Calculated results with some random noise added

With approximate HSE06, we obtain for a nearest-neighbor C(O)–Cu(i) pair in alpha-alumina [R-3c, rhombohedral] (remark: a level of C_O–Cu_i may be missing) a transition level above valence band (+1/0) of 3.93 eV.